Estimates from a network trained on simulations for real and hypothetical materials (not simulated directly):

With ML-DD-RSH-CAM with spin-orbit coupling, we obtain for SnGeRuSe3S3 (C2/m, No. 12) an estimated bandgap of 1.33 eV. With ML-HSE06 hybrid DFT, we obtain for TiAgBaSbO6 (F-43m, No. 216) an estimated bandgap of 3.40 eV. With ML-HSE06 hybrid DFT, we obtain for Fe7WSc8O28 (P1) an estimated bandgap of 1.35 eV. Calculations on V5AlCaBaO10 (C2/m, No. 12) with ML-HSE06 hybrid DFT yield an estimated bandgap of 1.37 eV. Calculations on TlC4O2F2 (P-1, No. 2) with ML-DD-r2SCANH with spin-orbit coupling yield an estimated bandgap of 5.25 eV. With ML-HSE06 hybrid DFT, we obtain for PtYSbO6 (P-31c, No. 163) an estimated bandgap of 4.23 eV. With ML-HSE06 hybrid DFT, we obtain for Gd4NaTe5 (Immm, No. 71) an estimated bandgap of 0.00 eV. With ML-HSE06 hybrid DFT, we obtain for TiAg2SrTe4 (I-42m, No. 121) an estimated bandgap of 1.02 eV. Calculations on ThCa2GeSN4 (I4/mcm, No. 140) with ML-HSE06 hybrid DFT yield an estimated bandgap of 2.54 eV. Calculations on La2Sc6RhSe2S5 (P63/mmc) with ML-HSE06 hybrid DFT yield an estimated bandgap of 0.00 eV. Calculations on CuYTe2O8 (P-3, No. 147) with ML-HSE06 hybrid DFT yield an estimated bandgap of 0.94 eV. Calculations on Cr2LuErH2O10 (Pc, No. 7) with ML-HSE06 hybrid DFT (remark: 4f levels left out) yield an estimated bandgap of 3.81 eV. With ML-HSE06 hybrid DFT, we obtain for GaMn2YBa2O7 (Ima2, No. 46) an estimated bandgap of 2.37 eV. Calculations on Pb4CaSe5 (R-3m, No. 166) with ML-HSE06 hybrid DFT yield an estimated bandgap of 1.08 eV. Calculations on As4Se3S3 (Pmc21, No. 26) with ML-HSE06 hybrid DFT yield an estimated bandgap of 1.29 eV. With ML-HSE06 hybrid DFT, we obtain for Cd2Mg6S7F2 (Immm, No. 71) an estimated bandgap of 3.01 eV. Calculations on C4H6N8O8 (P21, No. 4) with ML-HSE06 hybrid DFT yield an estimated bandgap of 3.86 eV. With ML-HSE06 hybrid DFT, we obtain for Ag2In2Sr4Sb2Te2S9 (Cc, No. 9) an estimated bandgap of 2.03 eV. With ML-GW (G0W0 from r2SCAN), we obtain for PbK2P2O7 (P-1, No. 2) an estimated bandgap of 7.09 eV. Calculations on La2Ti7Ga2Ir2N10 (R3m) with ML-HSE06 hybrid DFT yield an estimated bandgap of 0.00 eV. Calculations on C14Br12CuN2O8P2 (P-1, No. 2) with ML-HSE06 hybrid DFT yield an estimated bandgap of 2.71 eV. Calculations on CdAl4P4Se (Cmmm) with ML-HSE06 hybrid DFT yield an estimated bandgap of 2.30 eV. Calculations on ZnCdSe2 (Cm, No. 8) with ML-GW (G0W0 from HSE06) yield an estimated bandgap of 2.35 eV. Calculations on MoTi7Li8Rb8O16 (P1, No. 1) with ML-HSE06 hybrid DFT yield an estimated bandgap of 1.42 eV.